Surrogate-model predictions for possibly hypothetical materials (not simulated directly):

ErPdW2 (space group Cmcm) by ML-DFT-r2SCAN => absorptive part of the interband relative permittivity at 1 eV 37
hexagonal Co4InC2Bi (space group P-6m2, hexagonal) by ML-DFT-r2SCAN => spectral position of the reflectivity minimum 477 nm
monoclinic Te3CoF7 (space group Cm, monoclinic) by ML-DFT-r2SCAN => stiffness coefficient c12 18 GPa
monoclinic TlTiTeO6 (space group Cc, monoclinic), temperature: 300 K by ML-DFT-r2SCAN => anharmonic phonon linewidth as a percentage of phonon frequency (weighted by heat capacity) 2.9
Cu2MgSi4O12 (space group P-1) by ML-DFT-HSE06 => estimated minimum direct energy gap 2.6 eV
LaFe3CoSb12 (space group R-3) by ML-DFT-r2SCAN => estimated volumetric deformation potential of the energy gap -0.3 eV
rhombohedral Cs2Au3 (space group R-3m, rhombohedral) by ML-DFT-r2SCAN => absorptive part of the interband relative permittivity at 5 eV 3.6
monoclinic AgPtY4 (space group P2/m, monoclinic) by ML-r2SCAN+rVV10 => lowest-energy plasmon 12 eV
monoclinic LaRh3O6 (space group C2/m, monoclinic) by ML-DFT-r2SCAN => average volume per atom 13 Å³/atom
VPt12Al3 (space group P2/c) by ML-DFT-r2SCAN => product of bulk resistivity and mean free path (ρ_0λ) along the optimal axis 13 ×10⁻¹⁶ Ω m²
Si12H9Br2IN2Zn (space group P-1) by ML-r2SCAN+rVV10 => energy of the next conduction band above the lowest one 0.1 eV
tetragonal La2Pt4As3Si (space group P-4m2, tetragonal) by ML-DFT-r2SCAN => product of bulk resistivity and mean free path (ρ_0λ) along the optimal axis 16 ×10⁻¹⁶ Ω m²
tetragonal AgScGeS4 (space group I-4, tetragonal) by ML-DFT-r2SCAN => highest longitudinal piezoelectric constant e 0.2 C/m2
hexagonal ScV8N9 (space group P63/mcm, hexagonal) by ML-DFT-r2SCAN => daylight transmittance of a 10 nm film 22 %
Al0.375Ga0.625As/In0.5Ga0.5P on InP(110) by ML-HSE06+SOC => estimated band gap of Al0.375Ga0.625As 1.0 eV
Sr2PdO3 (space group C2/c) by ML-r2SCAN shifted to the HSE06 gap => refractive index along the c axis at 589 nm 2.2